Machine-learning estimates, not calculations

ML-r²SCAN+rVV10 run on Fm-3m TiC(100) on Fm-3m NiSi2(111) finished: W_sep = 1.95 J m⁻²
ML-r²SCAN+rVV10 run on P63/mmc Ta2AlC(0001) on Pm-3m Ti3AlC(111) finished: W_sep = 6.34 J m⁻²
ML-r²SCAN+rVV10 run on cubic LaMg2(100) on an orthorhombic YF3(010) substrate (remark: this method failed a lab check: work of separation) finished: W_sep = 0.64 J m⁻²
ML-r²SCAN+rVV10 run on Pmmn CuTe(001) on C2/c Cu6Sn5(110) finished: W_sep = 0.64 J m⁻²